Compound; Space group; Functional; m_e* [m0]
Nb4TiSr3O15; Pc; ML-DFT (r2SCAN); 1.05